crystal, method, remark, interfacial work of separation [J/m²]
Cr(110) on ZnO(11−20) (wurtzite structure), ML-r2SCAN+rVV10, this method failed a lab check, 2.37
Ag(001) on NbSi2(11−21) (C40 structure), ML-r2SCAN+rVV10, this method failed a lab check, 2.14
Au(111) on Al-ended Ti2AlC(0001) (211 MAX structure), ML-r2SCAN+rVV10, this method failed a lab check, 2.97
Cu (111)/ZrO2 (100) (polar orthorhombic hafnia type), ML-r2SCAN+rVV10, this method failed a lab check, 0.96
La (111)/Ta-terminated TaN (10−12) (tungsten carbide type), ML-r2SCAN+rVV10, this method failed a lab check, 3.02
Zn (0001)/anti-anatase-type Mo2N (001), ML-r2SCAN+rVV10, this method failed a lab check, 2.15
Sr (111)/rhombohedral trifluoride-type AlF3 (01−12), ML-r2SCAN+rVV10, this method failed a lab check, 1.19
CuPd(110) on Li-ended LiAlO2(101) (γ-LiAlO2 structure), ML-r2SCAN+rVV10, this method failed a lab check, 0.77